The numbers that follow are not calculations or measurements: all are machine-learned estimates of what the specified method would give. Some random noise has been added.

ML-predicted HSE06 puts the neutral binding energy (referenced to the two isolated neutral defects, positive if pairing is favoured) for the first-neighbour pair formed by the B interstitial and the S_Te substitutional defect in CdTe at 1.68 eV.
The pairing energy (isolated neutral defects minus neutral pair, positive if bound) for Sb on the O sublattice in the first coordination shell of the Al-on-Ti substitution in TiO2 (I41/amd), according to ML-predicted HSE06, is 1.97 eV.
For Si at a site normally held by Al with an extra Mo atom between lattice sites as its nearest neighbour in α-Al2O3 (remark: all defects neutral), we find the ML-predicted HSE06 binding energy to be 0.99 eV.
The ML-predicted HSE06 result for the neutral-pair binding energy (positive when the pair is more stable than its separate neutral parts) of a complex of Sb at a site normally held by S and Sb on the S sublattice at nearest-neighbour separation in bulk 2H-MoS2 is -0.4 eV.
If you need the defect binding energy (pair and separate parts all uncharged, positive means bound) for an extra Nb atom on the monolayer adjacent to the O adatom in monolayer MoSe2, ML-predicted HSE06 gives about 3.8 eV.
If ML-predicted HSE06 is used for the nearest-neighbour pair of the Ta_i defect and one Nb atom in an interstitial position in monoclinic ZrO2, the resulting pair dissociation energy (energy needed to split the neutral pair into isolated neutral defects) is 0.3 eV.
Modelling Cr at a site normally held by In next to a single Cd atom replacing In in In0.5Ga0.5As, with In and Ga in alternate (001) planes (the real alloy is mostly random) (remark: all defects neutral) with ML-predicted HSE06, one finds that the defect-defect binding energy is 0.5 eV.
For a single C atom replacing As adjacent to substitutional F on the As site in In0.5Ga0.5As, with In and Ga in alternate (001) planes (the real alloy is mostly random) (remark: all defects neutral), the defect-pair binding energy at the ML-predicted HSE06 level of theory is about 0.9 eV.
Our ML-predicted HSE06 estimate of the neutral binding energy (referenced to the two isolated neutral defects, positive if pairing is favoured) for vanadium occupying one Sn site directly beside the V_O defect in rutile SnO2 is about 0.2 eV.
The defect-defect binding energy obtained with ML-predicted HSE06 for the 1NN complex of Ga occupying one W site with an adsorbed C atom in monolayer WSe2 (remark: all defects neutral) is 2.1 eV.
ML-predicted HSE06 | the nearest-neighbour pair of a single Na adatom and the Sn_Mo substitutional defect in monolayer MoSe2 | pair binding energy (neutral charge states, negative if unbound) | 1.7 eV
The ML-predicted HSE06 prediction for the neutral complex binding energy of an interstitial H atom in the first coordination shell of substitutional Sc on the Ge site in rutile GeO2 is about 3.6 eV.
In this work, the pair stabilization energy (energy saved by combining two neutral defects into a neutral complex) for interstitial W adjacent to the Sb_Se substitutional defect in zinc-blende ZnSe at the ML-predicted HSE06 level is about 2.9 eV.
With the ML-predicted HSE06 functional, the binding energy (energy released when two neutral defects form a neutral pair) for the 1NN complex of an interstitial Au atom with the W interstitial in 4H-SiC works out to 2.6 eV.
According to ML-predicted HSE06, the complex binding energy (sum of the two neutral formation energies minus that of the neutral pair) for the Co_Ti substitutional defect next to the Sn_Sr substitutional defect in tetragonal SrTiO3 equals 2.4 eV.
The ML-predicted HSE06 binding energy (separated minus paired, all defects neutral) for the 1NN complex of Bi substituting for O with interstitial B in α-quartz SiO2 is about 3.1 eV.
